At the ML-r²SCAN level, an amorphous SiO₂/HfO₂ stack with an oxide layer whose cations are 50% cerium and 50% indium (remark: a learned potential made the glass; this method failed a lab check; the HfO2 is largely crystalline) shows a Vth change of -0.341 V.